Learned estimates of DFT results

compound	functional	remark	static dielectric constant ε0
glassy Sn0.29Pb0.28Zn0.22Al0.21O1.395	ML-r2SCAN	a learned potential made the glass	15.3
glassy Sn0.48Ge0.3As0.22	ML-r2SCAN	a learned potential made the glass	27.6